Learned estimates of DFT results for known or invented materials (not simulated directly).

Calculations on AgOSeY (R3m, No. 160) with ML-DFT-r2SCAN yield an electronic permittivity by r2SCAN of 6.4.